compound & space group & case & functional & remark & result \\
\hline
I-43d Cu15Si4(110) on Im-3m Fe(110) & - & - & ML-r2SCAN+rVV10 & this method failed a lab check & W$_{sep}$ 3.77 J/m^2 \\
amorphous As52Ge9Se39 & - & - & ML-r2SCAN+D3 & a learned potential made the glass & formation energy per atom (ΔE$_f$) 0.00 eV/atom \\
Tl2AsF5 & Cmcm & - & ML-DFT-HSE06 & - & static k value 16.9 \\
V$_5$Nb$_{19}$HfSi$_6$ & Cm & (100) surface & ML-DFT-r2SCAN & - & electron work function 3.86 eV \\
Sc$_4$As$_3$ & I$\bar{4}$3d & - & ML-DFT-r2SCAN & - & bulk modulus K 93 GPa \\
YPdB$_4$ & Cmmm & (100) surface & ML-DFT-r2SCAN & - & electron work function 4.25 eV \\
Li2HgI4 & Pmn21 & - & ML-DFT-HSE06 & - & estimated bandgap energy 2.81 eV \\
Zn$_5$Cu$_4$Ta & P4/mmm & - & ML-DFT-r2SCAN & - & shear elastic modulus 52 GPa \\